Q: What does ML-r2SCAN give for monoclinic Sn₃Pd₂Mg₄ (C2/m, #12)?
A: The reflectivity for light of wavelength 650 nm is 61.0 %.